Estimates, from a fitted model

For each compound: ML-estimated hardness [HV]; ML-estimated bulk modulus [GPa]; ML-estimated atomic volume [Å³]; ML-estimated Young's modulus [GPa]
Ti0.96V0.126Mn0.084Cr1.83: 849 178 13.75 200
IrC3 (No. 139): 2229 210 10.34 240
Al0.82Sn0.18: 161 70 18.75 69
GaCo2: 468 174 11.69 170
Pb0.98Fe0.07Nb1.93Ti0.02Ta0.01O6: 454 116 13.49 130
AsIr3: 666 269 14.39 300
LaEr3P4Pd6S22: 272 41.2 21.8 49
Ca3MoCl2O5: 305 49.3 17.19 62
Y3O4: 821 146 14.93 170